Crystal; Space group; Functional; mh* (DOS) [mₑ]
trigonal Br18GaIn2Sc3; P-3m1; ML-r2SCAN+rVV10; 7
monoclinic C2H2BF3TaNb; P21/c; ML-r2SCAN+rVV10; 5
trigonal H2O6PuV2; P31m; ML-r2SCAN+rVV10; 8
tetragonal CeLiOTe; P4/nmm; ML-DFT-r2SCAN; 23
Na2KTlI4; P2/m; ML-r2SCAN+rVV10; 2.0
LaSc3O6; P21/m; ML-DFT-r2SCAN; 2.4
Rb2SnTe2; Ibam; ML-r2SCAN+rVV10; 4
KTlBiCl5; C2/c; ML-r2SCAN+rVV10; 2.4
tetragonal Br4Cl2K2Nb; I4/mmm; ML-r2SCAN+rVV10; 7
trigonal Ba3O9PbTi2; P-3m1; ML-r2SCAN+U; 6
monoclinic Cs4GeO4; C2/m; ML-r2SCAN+rVV10; 10
triclinic CrCuF6K; P-1; ML-r2SCAN+U; 15
orthorhombic HfO8Sn3; Immm; ML-DFT-r2SCAN; 1.8
monoclinic As2HgO8Pd2; C2/c; ML-DFT-r2SCAN; 7
hexagonal HLaPo; P-6m2; ML-DFT-r2SCAN; 1.6
triclinic C24H26Cl2CoIr4O16; P-1; ML-r2SCAN+rVV10; 11
Sr2Y6NiTe3O18; Pm; ML-DFT-r2SCAN; 3.6
monoclinic Cl6Ti2Tl; C2/m; ML-r2SCAN+U+rVV10; 6
orthorhombic InK2NaO8V2; Imma; ML-DFT-r2SCAN; 6
rhombohedral Ca4O6Pt; R-3c; ML-DFT-r2SCAN; 3.4
Be9Mn3(PO4)8; P-1; ML-r2SCAN+U; 12
Sr2MnO4; I4/mmm; ML-r2SCAN+U; 5
cubic HK; Fm-3m; ML-DFT-r2SCAN; 7
tetragonal CdGe2La6S14; I-4; ML-DFT-r2SCAN; 2.7
triclinic C24H10Pb2F4O10P2; P-1; ML-r2SCAN+rVV10; 8
tetragonal HOPr; P4/nmm; ML-DFT-r2SCAN; 1.7
trigonal ClF13Os2Rb2; P3m1; ML-DFT-r2SCAN; 23
tetragonal La13O24Y3; I4/mmm; ML-DFT-r2SCAN; 6
triclinic CaNi2O4; P-1; ML-r2SCAN+U; 3.8
triclinic C18H26N4O10Te2; P-1; ML-r2SCAN+rVV10; 8
monoclinic GeNO2Y; C2/c; ML-DFT-r2SCAN; 5
LiGeO3; I4/mmm; ML-r2SCAN+rVV10; 8